Estimated by a model fitted to DFT

W2C(010) (Pbcn) with an YbPd(110) (Pm-3m) overlayer; ML-r2SCAN+rVV10; work of interfacial separation: 3.08 J/m²
ZnTe(100) (F-43m) with a NbRuSb(110) (F-43m) overlayer; ML-r2SCAN+rVV10; work of interfacial separation: 1.27 J/m²
P-3m1 Zr5Te6(10-11) on I-42d CdSnP2(110); ML-r2SCAN+rVV10 (remark: this method failed a lab check: work of separation); work of interfacial separation: 0.9 J/m²
P21/m Ir4Si5(100) on P63/mmc PtSn(10-10); ML-r2SCAN+rVV10; work of interfacial separation: 1.94 J/m²
Sb2S3(100) (Pnma) with a Pd3Sn(110) (Pm-3m) overlayer; ML-r2SCAN+rVV10 (remark: this method failed a lab check: work of separation); work of interfacial separation: 1.39 J/m²
P63/mmc Mg(0001) on Pnma LaInO3(100); ML-r2SCAN+rVV10 (remark: this method failed a lab check: work of separation); work of interfacial separation: 1.67 J/m²
CdAs2O6(10-10) (P-31m) with a HfO2(110) (Fm-3m) overlayer; ML-r2SCAN+rVV10; work of interfacial separation: 1.82 J/m²
HoHg(111) (Pm-3m) with a NbB2(0001) (P6/mmm) overlayer; ML-r2SCAN+rVV10; work of interfacial separation: 3.52 J/m²